an ML model of a dielectric-dependent hybrid with spin–orbit coupling gives the junction between KTa0.5Nb0.5O3 and SrSnO3 on Sr0.5Ca0.5ZrO3(001) (remark: this method failed a lab check) a hole barrier from the first layer into the second of 0.69 eV.

ML-r²SCAN predicts that Cu2HgTiS4 [I-42m] has a static permittivity of 16.9.

ML-r²SCAN gives SmNiIr [Imma] a shear modulus of 59 GPa.

ML-BEEF-vdW, on RPBE's structures predicts that Ni2GaGe3 (0001) [R-3m] has an adsorption energy of CO by BEEF-vdW of -0.40 eV.

ML-RPBE gives the (112) surface of NiIrCu4 [I41/amd] an adsorption energy of S by RPBE of -1.49 eV.

ML-r²SCAN predicts that the PtSc/HfSiO4 interface (remark: a learned potential made the glass; this method failed a lab check) has an effective work function of 3.86 eV.

ML-r2SCAN+U predicts that Fe4O11 [Pc] has a hole mass of 4.8 m_e.

ML-r²SCAN gives amorphous Sb60Ta19Al12Ti9 oxide (remark: a learned potential made the glass) a formation energy of -2.22 eV/atom.